Machine-learning estimates, not calculations

{"formula": "cubic Rb2Se(111) covered by rhombohedral CaSnO3(0001)", "xc": "ML-estimated r²SCAN+rVV10", "work of interfacial separation [J m-2]": 1}
{"formula": "P-4m2 InGaP2(100) [zincblende (110)] on Fd-3m MgAl2O4(110)", "xc": "ML-estimated r²SCAN+rVV10", "work of interfacial separation [J m-2]": 1.15}
{"formula": "cubic Ag(110) covered by rhombohedral Y2C(10-14)", "xc": "ML-estimated r²SCAN+rVV10", "work of interfacial separation [J m-2]": 1.89}
{"formula": "interface between Ni(111) and FeB-type TiB(210)", "xc": "ML-estimated r²SCAN+rVV10", "remark": "this method has passed no lab check, and failed one on pairs that react", "work of separation (WoS) [J m-2]": 4.77}
{"formula": "Pm-3n Cr3Si(100) on I4/mcm Ta2Si(211)", "xc": "ML-estimated r²SCAN+rVV10", "work of interfacial separation [J m-2]": 4.42}
{"formula": "orthorhombic Sn2S3(001) covered by orthorhombic GeS(100)", "xc": "ML-estimated r²SCAN+rVV10", "work of interfacial separation [J m-2]": 0.29}
{"formula": "tetragonal AcOCl(001) covered by tetragonal AgAlSe2(101)", "xc": "ML-estimated r²SCAN+rVV10", "work of interfacial separation [J m-2]": 0.36}
{"formula": "monoclinic La2Si2O7(001) covered by hexagonal MoC(10-10)", "xc": "ML-estimated r²SCAN+rVV10", "remark": "this method failed a lab check: work of separation", "work of interfacial separation [J m-2]": 1.2}
{"formula": "P6/mmm CoSn(10-10) on I41/a CaMoO4(101)", "xc": "ML-estimated r²SCAN+rVV10", "remark": "this method failed a lab check: work of separation", "work of interfacial separation [J m-2]": 0.94}
{"formula": "trigonal Hf2N2S(0001) covered by hexagonal ZnO(10-10)", "xc": "ML-estimated r²SCAN+rVV10", "work of interfacial separation [J m-2]": 1.78}
{"formula": "tetragonal Zr2Ni(211) covered by tetragonal Nb5Te4(110)", "xc": "ML-estimated r²SCAN+rVV10", "work of interfacial separation [J m-2]": 2.04}
{"formula": "trigonal CaI2(0001) covered by tetragonal OsAl2(001)", "xc": "ML-estimated r²SCAN+rVV10", "work of interfacial separation [J m-2]": 0.22}
{"formula": "monoclinic Ni3Sn4(20-1) covered by hexagonal Tm(0001)", "xc": "ML-estimated r²SCAN+rVV10", "work of interfacial separation [J m-2]": 3.17}
{"formula": "tetragonal Hf3Ge2(100) covered by cubic Au(111)", "xc": "ML-estimated r²SCAN+rVV10", "work of interfacial separation [J m-2]": 3.37}
{"formula": "orthorhombic AgCuS(001) covered by trigonal SrZn2P2(10-11)", "xc": "ML-estimated r²SCAN+rVV10", "work of interfacial separation [J m-2]": 0.88}
{"formula": "orthorhombic V3B4(112) covered by cubic Cu(110)", "xc": "ML-estimated r²SCAN+rVV10", "work of interfacial separation [J m-2]": 3.59}